Estimates for ideal, clean interfaces

tetragonal MgF2 (100)/tetragonal CdZnTe2 (100) [zincblende (110)] junction by estimated r²SCAN+rVV10 -> separation work 0.23 J/m^2
rhombohedral Sb (01-15)/fcc Co (100) junction by estimated r²SCAN+rVV10 -> separation work 2.47 J/m^2
cubic MgPd (110)/C15 LuIr2 (100) junction by estimated r²SCAN+rVV10 -> separation work 3.13 J/m^2
tetragonal TiAl (110)/tetragonal CuInSe2 (101) junction by estimated r²SCAN+rVV10 (remark: this method failed a lab check: work of separation) -> separation work 1.87 J/m^2
P4/mmm FePt(100) on Pbam Bi2Al4O9(010) by estimated r²SCAN+rVV10 (remark: this method failed a lab check: work of separation) -> separation work 0.95 J/m^2
C15 ScNi2 (100)/cubic NbC (100) junction by estimated r²SCAN+rVV10 -> separation work 3.04 J/m^2
CsCl-type SmRh (100)/orthorhombic KNbO3 (100) junction by estimated r²SCAN+rVV10 (remark: this method failed a lab check: work of separation) -> separation work 1.44 J/m^2
Chevrel-phase Mo3Te4 (10-11)/monoclinic MnPS3 (001) junction by estimated r²SCAN+rVV10 (remark: this method failed a lab check: work of separation) -> separation work 0.22 J/m^2